Machine-learning estimates, not calculations

At the surrogate HSE06 level, the (V_Cd + Re_Cd) complex in zinc-blende CdTe shows a binding energy of the complex (isolated defects minus complex) for Re_Cd• + V_Cd× → (Re_Cd-V_Cd)• of 0.16 eV.

According to ML-estimated HSE06, substitutional silver on the beryllium site next to the beryllium vacancy in wurtzite beryllia has a binding energy of the complex (isolated defects minus complex) for Ag_Be× + V_Be× → (Ag_Be-V_Be)× of 1.7 eV.

According to ML-predicted HSE06, the (Ga_Si + Cd_Hf) complex in zircon-type HfSiO₄ (remark: shallow levels aren't counted) has a (0/-) CTL above the VBM of 0.79 eV.

According to surrogate r²SCAN, interstitial Ti (Tiᵢ) diffusion in rock-salt MgO [Fm-3m, no. 225] (1+ charge state) has a migration barrier of 1.01 eV.

At the ML-HSE06 level, the (Ta_Hf + Fe_Hf) complex in ferroelectric orthorhombic HfO₂ shows a binding energy of the complex (isolated defects minus complex) for Fe_Hf′′ + Ta_Hf• → (Fe_Hf-Ta_Hf)′ of 0.53 eV.

According to estimated HSE06, Br on O's site next to Ca on Ti's site in anatase TiO2 [I41/amd] has a binding energy of the complex (isolated defects minus complex) for Br_O• + Ca_Ti× → (Br_O-Ca_Ti)• of 0.52 eV.

According to surrogate HSE06, the (Mnᵢ + F_O) complex in bixbyite Sc₂O₃ (remark: shallow levels aren't counted) has a (4+/3+) CTL above the VBM of 1.54 eV.

According to surrogate HSE06, the (Clᵢ + Zn_Si) complex in diamond cubic Si has a binding energy of the complex (isolated defects minus complex) for Zn_Si′ + Clᵢ• → (Zn_Si-Clᵢ)× of 1.36 eV.